Surrogate-model predictions

Formula	Functional	Remark	Work of separation [J m⁻²]
Pm-3m TmMg(110) on Fm-3m ZrB12(100)	surrogate r2SCAN+rVV10	-	3.69
hexagonal Zr(10-11) grown on sulvanite-type Cu<sub>3</sub>TaTe<sub>4</sub>(100)	surrogate r2SCAN+rVV10	this method failed a lab check: work of separation	1.87